Surrogate-model predictions for real and hypothetical materials (not simulated directly)

## monoclinic Hg2WO4 in #15, absolute temperature 300 K
ML-r2SCAN+rVV10 results
median lifetime (heat carriers): 12.4 ps

## NaSr3IrO6 in R-3c, at 300 K
ML-r2SCAN results
median lifetime (heat carriers): 10.2 ps

## LaZnB3P4O17 in P21/c, at 300 K
ML-r2SCAN results
median lifetime (heat carriers): 6.8 ps

## orthorhombic Mn2GeSe4 in #62, absolute temperature 300 K
ML-r2SCAN results
median lifetime (heat carriers): 10.4 ps

## monoclinic NiInF5 in #15, absolute temperature 300 K
ML-r2SCAN results
median lifetime (heat carriers): 2.24 ps

## tetragonal MgB2C2 in #140, absolute temperature 300 K
ML-r2SCAN results
median lifetime (heat carriers): 2.73 ps

## orthorhombic Mn3(BO3)2 in #58, absolute temperature 300 K
ML-r2SCAN+U results
median lifetime (heat carriers): 5.6 ps

## trigonal Mn2PtO6 in #162, absolute temperature 300 K
ML-r2SCAN+U results
median lifetime (heat carriers): 28.9 ps

## hexagonal SmHo3Se4O12F4 in #173, absolute temperature 300 K
ML-r2SCAN results
median lifetime (heat carriers): 8.9 ps

## CuGeF6 in P-1, at 300 K
ML-r2SCAN results
median lifetime (heat carriers): 5.3 ps

## orthorhombic Na2Zn3Fe2Se3O18 in #63, absolute temperature 300 K
ML-r2SCAN+U results
median lifetime (heat carriers): 3.64 ps

## tetragonal Th2Ge3S5O25 in #85, absolute temperature 300 K
ML-r2SCAN+rVV10 results
median lifetime (heat carriers): 6.8 ps

## triclinic NaTiGa3Pb3F20 in #2, absolute temperature 300 K
ML-r2SCAN results
median lifetime (heat carriers): 2.29 ps

## orthorhombic CaPb3S4 in #65, absolute temperature 300 K
ML-r2SCAN+rVV10 results
median lifetime (heat carriers): 5.1 ps

## AgSi2BO6 in C2/c, at 300 K
ML-r2SCAN results
median lifetime (heat carriers): 1.23 ps

## Y2AlRh2F15 in R-3c, at 300 K
ML-r2SCAN results
median lifetime (heat carriers): 4.6 ps

## tetragonal Li6Hf5Sc5Cr3O25 in #115, absolute temperature 300 K
ML-r2SCAN results
median lifetime (heat carriers): 23.5 ps

## Rh(SO4)F in P-1, at 300 K
ML-r2SCAN results
median lifetime (heat carriers): 12.1 ps

## Mg5TeS4 in I4/mmm, at 300 K
ML-r2SCAN results
median lifetime (heat carriers): 6.4 ps

## Sr2ZrO4 in Pbca, at 300 K
ML-r2SCAN+U results
median lifetime (heat carriers): 6.7 ps

## Sm3MgAuS7 in P63, at 300 K
ML-r2SCAN results
median lifetime (heat carriers): 14.1 ps

## triclinic SiCu(SO4)2 in #2, absolute temperature 300 K
ML-r2SCAN results
median lifetime (heat carriers): 3.17 ps

## CaGaSnAs3 in Imm2, at 300 K
ML-r2SCAN+rVV10 results
median lifetime (heat carriers): 6.8 ps

## orthorhombic K2PtS2 in #71, absolute temperature 300 K
ML-r2SCAN results
median lifetime (heat carriers): 8.3 ps